1. InMo3Se3 (space group P63/m): ML-r2SCAN+rVV10 interband ε2 (3 eV) 19.2
2. orthorhombic CaAg₂HfF₈ (space group Pmmm): ML-r2SCAN meta-GGA cohesive energy 4.92 eV/atom
3. tetragonal K₂UO₄ (space group I4/mmm): ML-r2SCAN meta-GGA reflectance below the gap 0.089
4. monoclinic Mo₂Rh₃Si (space group C2/c): ML-r2SCAN meta-GGA absorption of a small sphere in water (700 to 1350 nm) 2.92 μm²/μm³
5. orthorhombic Tl₄NbO (space group Imma): ML-r2SCAN meta-GGA interband ε2 (5 eV) 5.45
6. monoclinic Mn₁₃Ga₉ (space group C2/m), neutral Ga-site vacancy (V_{Ga}), gallium-rich environment: ML-r2SCAN meta-GGA change of net moment 0.76 μB
7. RbAg2BiCl6 (space group R3): ML-r2SCAN+rVV10 electron density of states mass 2.28 m_e
8. MgCo15Ge4 (space group P4/mmm): ML-r2SCAN meta-GGA spin polarisation at Fermi level -48 %